Within ML-DFT (r2SCAN), a (100) slab of CdBe₂GeTe₂S₂ (space group C2) is found to have a valence band maximum below the vacuum level of 5.13 eV.

P6/mmm YSi2(10-10) on Fd-3m Si(110) was studied in ML-r2SCAN+rVV10 (remark: this method failed a lab check), where its ideal work of separation (W_sep) equals 1.96 J/m2.